| Compound | Symmetry | Functional | Elastic constant (C33) [GPa] |
|---|---|---|---|
| Nb₂Ni₃Ir₆Ru | P4̄2m | ML-DFT-r2SCAN | 460 |
| O₃NiIn₂ | P4/mmm | ML-DFT-r2SCAN | 238 |
| AlZrTiRh | Imm2 | ML-DFT-r2SCAN | 227 |
| Ag₂Sn₃(P₂O₇)₂ | I4/mmm | ML-r2SCAN+U | 87 |
| Ta2Ir | Cmcm | ML-DFT-r2SCAN | 426 |
| SmGa₈GePdW₂ | Amm2 | ML-DFT-r2SCAN | 223 |
| CaYNi2As2 | P4/nmm | ML-DFT-r2SCAN | 137 |
| Y₅In₂Ga₂ | Cmce | ML-DFT-r2SCAN | 88 |